Estimated by a model fitted to DFT

[ML-estimated HSE06] hexagonal lanthanum oxide (P-3m1), Li–Cu complex (LiLa–CuLa): binding energy of the complex (positive means attraction) for (Cu_La-Li_La)′′′′ formed from Cu_La′′ + Li_La′′ = -0.13 eV
[estimated r2SCAN] GeO2 (P3121), Mn migration by the interstitial mechanism, α-quartz, charge +4: migration barrier = 0.76 eV